Values estimated by a neural network.

[ML-DFT (r2SCAN)] BaTe4O13 in C2/c (remark: without LO-TO splitting): ω_max(Γ) = 834 cm^-1
[ML-r²SCAN+rVV10 with HSE06 band edges] RbYS₂ (0001) (R3̄m)/Sr₂Si (001) (Pnma) heterojunction: VBO (RbYS₂ − Sr₂Si) = -1.90 eV
[ML-DFT (r2SCAN)] Ni₆Al₅Si in P2/m, monoclinic: shear modulus μ = 78 GPa
[ML-DFT (r2SCAN)] Ca9Cu2Al3Si7 in P-6: E_f = -0.49 eV atom⁻¹
[ML-DFT (r2SCAN)] Au₄FeZn in C2/c, monoclinic: E_f = -0.01 eV atom⁻¹
[ML-r²SCAN+rVV10] ZrSi (010) (Cmcm)/CaSc₂O₄ (001) (Pnma) interface (remark: this method failed a lab check): interfacial work of separation = 1.30 J/m2
[ML-r²SCAN+rVV10] LiCl (100) (Fm3̄m)/Cu₂ZnSnS₄ (100) (I4̄) interface (remark: this method failed a lab check): interfacial work of separation = 0.15 J/m2
[ML-r²SCAN+rVV10] Ce6H17Ag2N3O5Te2 in P21: hole effective mass m_h* = 18.3 mₑ
[ML-r²SCAN+U] Li2Mn2Po2O7 in Ama2, (100) surface: ionization potential (IP) = 4.45 eV
[an ML model of a dielectric-dependent hybrid + SOC] AgTaO3/BaGeO3 on CaHfO3(001) (remark: this method failed a lab check): VBO (AgTaO₃ − BaGeO₃) = 0.38 eV
[ML-HSE06 + SOC] interface of Al₀.₆₈₇₅Ga₀.₃₁₂₅Sb with In₀.₄₃₇₅Ga₀.₅₆₂₅As₀.₀₆₂₅P₀.₄₃₇₅Sb₀.₅ on a (001) Al₀.₃₁₂₅Ga₀.₆₈₇₅Sb substrate (remark: this method failed a lab check): VBO (Al₀.₆₈₇₅Ga₀.₃₁₂₅Sb − In₀.₄₃₇₅Ga₀.₅₆₂₅As₀.₀₆₂₅P₀.₄₃₇₅Sb₀.₅) = -0.04 eV
[ML-hybrid DFT (HSE06)] YMgInSe₃ in Cmcm, orthorhombic: optical permittivity ε_opt = 6.79